Compound  Symmetry  Case  Theory  Result
TiHfC₄  Immm  -  ML-DFT-r2SCAN  lightness (L*) 73.2
Pd₃Cu₂Zn₂Pa₂Ca₄  P4/mbm  -  ML-DFT-r2SCAN  imaginary dielectric function ε_2 (interband only) at 3 eV 8.3
TiCo2Al5  Immm  -  ML-DFT-r2SCAN  imaginary dielectric function ε_2 (interband only) at 1.25 eV 29.5
Zn₈Al₄Ba  I4/mmm  -  ML-DFT-r2SCAN  cohesive energy with SOC 2.26 eV/atom
YLiSeS  R3m  -  ML-r2SCAN shifted to the HSE06 gap  optical anisotropy Δn in the long-wavelength limit 0.095
AlMn₂CrB₄  Pmmm  -  ML-DFT-r2SCAN  R(633 nm) 50.7 %
Zn₅AuBa₆  Cmmm  -  ML-DFT-r2SCAN  formation energy per atom including spin-orbit coupling -0.26 eV/atom
Al₃RuSr₂  P6₃/mmc  -  ML-DFT-r2SCAN  vibrational free energy F_vib at T = 200 K 9.7 meV per atom
Hf₂PS  P1̄  -  ML-DFT-r2SCAN  R(650 nm) 53.7 %
Ge₃Se₇  P1  -  ML-r2SCAN+rVV10  m_dh* 3.26 mₑ
Rh₁₂Ru₄Nd  Im3̄  neutral Nd-site vacancy, under neodymium-rich conditions  ML-DFT-r2SCAN  unrelaxed formation energy E_f 5.2 eV
ErNb4  I4/m  -  ML-DFT-r2SCAN  K/G 4.37
Bi₅AgGaLa  Imm2  -  ML-DFT-r2SCAN  percentage of solar radiation absorbed by an opaque slab 33.0 %
RhNi₄Al₆Sm₂La₃  Pmm2  -  ML-DFT-r2SCAN  absorption cross section per unit volume of a small sphere in water from 400 to 700 nm 16.7 μm²/μm³
La2Si2O7  C2/m  -  ML-DFT-r2SCAN  electronic contribution to the polarizability 16.2 Å³ per formula unit
Sr₂Si₃O₈  P2₁  -  ML-DFT-r2SCAN  longitudinal piezoelectric e constant maximised over direction 0.08 C/m2